Output of a DFT surrogate for known or invented materials (not simulated directly).

ML-r²SCAN+rVV10 and r²SCAN gives trigonal CaGeSe (P3m1, trigonal) a largest longitudinal component of the piezoelectric stress tensor in any direction of 0.74 C/m². ML-DFT-r2SCAN gives tetragonal InMnPt2 (I4/mmm, tetragonal) an unscreened Drude plasma frequency ħω_p of 6.14 eV.